Properties predicted by machine learning for known or invented materials (not simulated directly):

PdRb2H4 (space group P4_2/mnm) by ML-r2SCAN (remark: without LO-TO splitting) => highest phonon wavenumber at q = 0 (without LO–TO splitting) 1891 cm^-1
Hg2BaO2Cl2 (space group P4/mbm) by ML-r2SCAN (remark: without LO-TO splitting) => highest phonon wavenumber at q = 0 (without LO–TO splitting) 558 cm^-1
La4CuSi8Pd7 (space group Cm) by ML-r2SCAN (remark: without LO-TO splitting) => highest phonon wavenumber at q = 0 (without LO–TO splitting) 368 cm^-1
Li5Ni2O2F5 (space group I4/mmm) by ML-r2SCAN+U (remark: without LO-TO splitting) => highest phonon wavenumber at q = 0 (without LO–TO splitting) 606 cm^-1
CrH2F2 (space group C2/m) by ML-r2SCAN+U (remark: without LO-TO splitting) => highest phonon wavenumber at q = 0 (without LO–TO splitting) 2700 cm^-1
Li4Mn3SnP4O16 (space group Pm) by ML-r2SCAN+U (remark: without LO-TO splitting) => highest phonon wavenumber at q = 0 (without LO–TO splitting) 1131 cm^-1
Pd15TcSc13Sr3 (space group P2/m) by ML-r2SCAN (remark: without LO-TO splitting) => highest phonon wavenumber at q = 0 (without LO–TO splitting) 250 cm^-1
Mg14ZnBi (space group P-6m2) by ML-r2SCAN (remark: without LO-TO splitting) => highest phonon wavenumber at q = 0 (without LO–TO splitting) 282 cm^-1